hexagonal ThNiAlH2 (10-12) (space group #194) / ML-r²SCAN / electron work function 3.6 eV
orthorhombic TbMgB4 (110) (space group #65) / ML-r²SCAN / electron work function 3.5 eV